Within ML-r2SCAN, a neutral Ra vacancy in Ra3Lu2O6 (space group I4/mmm) (Ra-rich) is found to have a formation energy of 7.29 eV.

Within ML-r2SCAN with HSE06 band edges, substitutional Pd on the Te site in cubic ruthenium ditelluride (remark: further charges may be stable) is found to have a transition level above valence band (+1/0) of 0.51 eV.